## HoAlSi in Pnma
ML-r2SCAN results
lowest plasmon energy: 15.8 eV

## HoRu3As2 in P6/mmm
ML-r2SCAN results
lowest plasmon energy: 19.9 eV

## HgBiAs in Cmcm
ML-r2SCAN+rVV10 results
lowest plasmon energy: 12.4 eV

## Au3P2 in Ibam
ML-r2SCAN results
lowest plasmon energy: 13.9 eV

## SrYNi4In2 in Pmm2
ML-r2SCAN results
lowest plasmon energy: 12.0 eV

## Ca4Ga2Pd3Pt3 in Pmn2_1
ML-r2SCAN results
lowest plasmon energy: 10.5 eV

## BeBi in Fmmm
ML-r2SCAN+rVV10 results
lowest plasmon energy: 15.3 eV

## BaCuZnSi2 in I-4m2
ML-r2SCAN results
lowest plasmon energy: 12.9 eV

## Ti3HfP3 in P3
ML-r2SCAN results
lowest plasmon energy: 19.7 eV

## Mn7GaC2 in P4/mmm
ML-r2SCAN results
lowest plasmon energy: 15.8 eV

## MoRu in P-3m1
ML-r2SCAN results
lowest plasmon energy: 10.7 eV

## Ca3Ag4Al4 in Immm
ML-r2SCAN results
lowest plasmon energy: 11.2 eV

## Fe10BP4 in R-3m
ML-r2SCAN results
lowest plasmon energy: 21.3 eV

## Y4As2Se in R-3m
ML-r2SCAN+rVV10 results
lowest plasmon energy: 15.5 eV

## Hf7Zr3Sc5TaC8N8 in P1
ML-r2SCAN results
lowest plasmon energy: 15.0 eV

## Ca2Rh3TlSb4 in P-4m2
ML-r2SCAN results
lowest plasmon energy: 14.5 eV